Estimated by a model fitted to DFT

Q: What does surrogate HSE06 give for a complex of the V_C defect and the Te-on-Si substitution at nearest-neighbour separation in 4H-SiC?
A: The complex binding energy, Te_Si(+1) + v_C(0) → Te_Si–v_C(+1) is 3.36 eV.

Task: estimate the estimated r2SCAN result for Cr hopping via vacancies in Si in Fd-3m (diamond-cubic, on Si's site, paired with a vacancy of Si, charge -1).
Answer: energy barrier for diffusion (excluding formation) 1.36 eV

Q: What does estimated r2SCAN give for interstitial Mo atoms, q = +2 in BeO in P63mc (wurtzite)?
A: The migration energy is 1.9 eV.

Task: estimate the ML-predicted HSE06 result for a F atom at an interstitial site beside Be in place of one C atom in C in Fd-3m (remark: shallow levels aren't counted).
Answer: 0/-1 charge-state transition energy above the VBM 0.93 eV

Task: estimate the estimated HSE06 result for substitutional boron on the germanium sublattice next to a zinc atom occupying a germanium site in Ge-I.
Answer: binding energy at E_F = the valence band's top -0.6 eV

Task: estimate the ML-HSE06 result for one Sn atom in place of a host Sc atom adjacent to Zn at a site normally held by Sc in cubic Sc2O3 in Ia-3.
Answer: stabilization energy of the pair in Sn_Sc(+1) + Zn_Sc(0) → Sn_Sc–Zn_Sc(+1) 0.18 eV

Q: What does ML-predicted HSE06 give for substitutional titanium on the zirconium sublattice beside substitutional phosphorus on the oxygen sublattice in monoclinic ZrO2 (remark: shallow levels aren't counted)?
A: The transition level below conduction band (-1/-2) is 1.01 eV.

Task: estimate the ML-HSE06 result for the first-neighbour pair formed by Mg at a site normally held by Ga and Hf on the Ga sublattice in zinc-blende GaP.
Answer: binding energy of the 0 complex 0.38 eV

Task: estimate the ML-r2SCAN result for vacancy-mediated Lu_Al (V_Al partner) with charge -3 in AlN (wurtzite).
Answer: migration enthalpy 2.81 eV

Task: estimate the estimated HSE06 result for a complex of a B_Hf substitution and a W atom occupying a Hf site in polar orthorhombic HfO2 (remark: shallow levels aren't counted).
Answer: thermodynamic charge transition level (-4/-5) from the valence band 5.46 eV

Task: estimate the ML-estimated HSE06 result for the Be_In-Ti_In complex in bixbyite In2O3 in Ia-3.
Answer: binding energy for Be_In(0) + Ti_In(+1) → Be_In–Ti_In(+1) 0.19 eV

Q: What does surrogate HSE06 give for As substituting for S paired with a single Nb atom replacing Mo at nearest-neighbour distance in bulk 2H-MoS2?
A: The energy released by the reaction As_S(0) + Nb_Mo(-1) → As_S–Nb_Mo(-1) is -0.07 eV.